Estimates from a network trained on simulations (not simulated directly):

With ML-r²SCAN, we obtain for amorphous SiO2/HfO2 with an oxide layer of 50% Ra and 50% Sr (remark: a learned potential made the glass; this method failed a lab check; the HfO2 is largely crystalline) a Vth change of -1.20 V.